Please note that all values here are machine-learned estimates of the indicated method's results, not actual calculations or measurements. Some random noise has been added.

The estimated DFT-r2SCAN prediction for the relaxed separation work of polar orthorhombic hafnia-type hafnium oxide (210) coated with ruthenium aluminide (110), with O at a coverage of 0.67 ML at the boundary (remark: not checked against measurements) is 1.5 J/m².
The value we adopt for the estimated DFT-HSE06 complex binding energy (sum of the two neutral formation energies minus that of the neutral pair) of a pair of adjacent defects in single-layer molybdenum diselenide comprising the Bi-on-Mo substitution and N substituting for Se is 0.30 eV.
Entry for the ruthenium(0001)/magnesium gallate (001) boundary decorated with F at 1/4 monolayer coverage (remark: not checked against measurements): estimated DFT-r2SCAN relaxed separation work (lower of the values for leaving the impurity on the film or on the substrate) = 0.46 J/m².
Based on estimated r2SCAN+rVV10, the separation energy per unit area (after relaxation, impurity kept on the side that minimizes the energy) for the interface between titanium aluminide (101) and TaN-terminated ditantalum nitride (11-21) containing Si impurities at 8.8e14 cm⁻² (remark: this method has passed no lab check, and failed one on pairs that react) is estimated at 3.0 J/m².
Estimated DFT-r2SCAN predicts the segregation energy (negative when the best interface site is more stable than a site inside the semiconductor) for a single Cl interstitial at the junction of rhenium and germanium(001) (remark: an idealized interface) to be -3.4 eV.
Based on estimated r2SCAN+rVV10, the film-substrate work of separation (including relaxation, with the impurity remaining on the surface where it is more stable) for the silver(111)/B-terminated titanium diboride (0001) junction incorporating 9.0e14 B atoms per square centimetre (remark: this method has passed no lab check, and failed one on pairs that react) is estimated at about 2.23 J/m².
Entry for a S substitutional on O complexed with Pd in an interstitial position (S_O–Pd_i) in bixbyite indium oxide (Ia-3, No. 206): estimated DFT-HSE06 binding energy (positive if they attract) (between neutral defects) = 0.36 eV.
We report the estimated DFT-HSE06 E_bind for neutral defects (> 0 is attractive) for a Hf interstitial paired with a substitutional Br impurity in α-Ge as 2.5 eV.
For the interface segregation energy of the niobium diboride/silicon(110) interface with Mg on the Si sublattice (remark: an idealized interface), estimated DFT-r2SCAN yields -3.4 eV.
The estimated r2SCAN+rVV10 functional places the relaxed adhesion energy (work per area to split the interface, minimized over which surface keeps the impurity) for an interface holding 1/4 ML of B between ruthenium(0001) and O-terminated PdCoO2(0001) (remark: this method has passed no lab check, and failed one on pairs that react) at 3.6 J/m².
The estimated DFT-r2SCAN functional places the energy of segregation (dopant at the optimal interface site minus dopant in the semiconductor) for one S atom in place of a host Si atom at the interface of silicon(001) with an overlayer of amorphous AlN0.14O1.29 (remark: an idealized interface; a learned potential made the glass) at -0.3 eV.
For the silver(111)/SrO-terminated strontium titanate (001) interface after the addition of Ti impurities at 5.5e14 cm⁻² (remark: not checked against measurements), the relaxed separation energy per unit area expected from estimated DFT-r2SCAN is 1.8 J/m².
Estimated interfacial work of separation (both surfaces relaxed, impurity retained by the one that binds it more strongly) for the tin(100)-on-hafnium germanate (001) interface carrying an amount of S equivalent to 0.20 ML (remark: this method failed a lab check: a work of adhesion's change between two substrates) (estimated r2SCAN+rVV10): about 0.5 J/m².
With exchange and correlation described by estimated DFT-r2SCAN, the bulk-to-interface transfer energy (dopant energy at the best interface site minus that in the semiconductor) for a single Mg atom replacing Si at the junction of amorphous niobium pentoxide and silicon(001) (remark: an idealized interface; a learned potential made the glass) is -2.6 eV.
